| compound | space group | system | theory | remark | result |
|---|---|---|---|---|---|
| Sc3Nb3RuPd2 | P-62m | - | ML-r²SCAN | - | estimated bandgap energy 0.0 eV |
| amorphous Hf55Al27Ge18 oxide | - | - | ML-r2SCAN+rVV10 | a learned potential made the glass | Young modulus 137 GPa |
| YBO3 | Pnma | (001) surface, from the bulk band edges | ML-r²SCAN | - | VBM depth below vacuum 6.0 eV |
| tetragonal Ti₈Ca₈C₁₅ | P-4m2, No. 115 | - | ML-r²SCAN | - | enthalpy of formation -0.4 eV atom⁻¹ |